Machine-learning estimates, not calculations

With ML-predicted r2SCAN, we obtain for Mn interstitial, q = +1 in Sc2O3 (Ia-3) (bixbyite) a migration barrier of 1.06 eV.